Surrogate-model predictions

* B6As(0001) [R-3m]/MgGeAs2(100) [I-42d] stack: estimated r2SCAN+rVV10 work of separation 2.25 J/m²
* Nb(100) [Im-3m]/VIr3(100) [Pm-3m] stack: estimated r2SCAN+rVV10 work of separation 5.27 J/m²
* P21/c Co2Al9(011) on 6H SiC(0001)B: estimated r2SCAN+rVV10 (remark: this method failed a lab check: work of separation) work of separation 3.51 J/m²
* Imma Zn2SnO4(010) [spinel (110)] on F-43m GaSb(110): estimated r2SCAN+rVV10 work of separation 1.27 J/m²
* CoSi2(111) [Fm-3m]/AlF3(0001) [R-3c] stack: estimated r2SCAN+rVV10 (remark: this method failed a lab check: work of separation) work of separation 0.51 J/m²
* WC(10-11) [P-6m2]/SnO2(101) [P42/mnm] stack: estimated r2SCAN+rVV10 (remark: this method failed a lab check: work of separation) work of separation 4.03 J/m²
* ScTe(10-10) [P63/mmc]/Sr2NI(0001) [R-3m] stack: estimated r2SCAN+rVV10 (remark: this method failed a lab check: work of separation) work of separation 0.56 J/m²
* Co2MnSi(111) [Fm-3m]/GaP(111)B [F-43m] stack: estimated r2SCAN+rVV10 (remark: this method failed a lab check: work of separation) work of separation 3.21 J/m²
* NdGa2(10-11) [P6/mmm]/ScGe2(010) [Cmcm] stack: estimated r2SCAN+rVV10 work of separation 2.31 J/m²
* Mo3Si(100) [Pm-3n]/Nb5Ge3(110) [I4/mcm] stack: estimated r2SCAN+rVV10 work of separation 4.61 J/m²
* Y4C5(110) [Pbam]/HfO2(010) [Pbca] stack: estimated r2SCAN+rVV10 (remark: this method failed a lab check: work of separation) work of separation 1.93 J/m²
* Cmcm CaAg(010) on Fd-3m Pd13Te3(111): estimated r2SCAN+rVV10 work of separation 2.95 J/m²
* YSi2(10-11) [P6/mmm]/TiH2(101) [I4/mmm] stack: estimated r2SCAN+rVV10 work of separation 1.67 J/m²
* Ti6O(0001) [P-31c]/TbZn(110) [Pm-3m] stack: estimated r2SCAN+rVV10 work of separation 3.12 J/m²
* TiRe(111) [Pm-3m]/PrPt2(100) [Fd-3m] stack: estimated r2SCAN+rVV10 work of separation 4.06 J/m²
* R-3m RbHoO2(10-14) on P-3m1 Ho2O2Se(0001): estimated r2SCAN+rVV10 work of separation 0.85 J/m²
* NbN(10-11) [P-6m2]/Si3N4(10-10) [P31c] stack: estimated r2SCAN+rVV10 (remark: this method failed a lab check: work of separation) work of separation 3.21 J/m²
* RbYS2(10-14) [R-3m]/CaCl2(110) [Pnnm] stack: estimated r2SCAN+rVV10 work of separation 0.59 J/m²
* Pm-3m ScRh3(100) on Pnma Sb2S3(101): estimated r2SCAN+rVV10 (remark: this method failed a lab check: work of separation) work of separation 2.52 J/m²
* P4/mmm FePd(001) on P63/mmc Ti2AlN(10-10): estimated r2SCAN+rVV10 work of separation 3.67 J/m²
* AuSn(10-10) [P63/mmc]/SrMoO4(101) [I41/a] stack: estimated r2SCAN+rVV10 (remark: this method failed a lab check: work of separation) work of separation 0.48 J/m²
* BaAg5(10-10) [P6/mmm]/WC(10-11) [P-6m2] stack: estimated r2SCAN+rVV10 work of separation 2.19 J/m²
* Pd(001)/C(111) (diamond structure): estimated r2SCAN+rVV10 (remark: this method failed its lab check) work of separation 2.19 J/m²
* La(0001) [P63/mmc]/Ca3SnO(110) [Pm-3m] stack: estimated r2SCAN+rVV10 (remark: this method failed a lab check: work of separation) work of separation 1.05 J/m²